Predictions of a model fitted to DFT (not simulated directly)

compound; space group; method; high-frequency dielectric constant ε∞
NdOF; #195; ML-HSE06; 3.3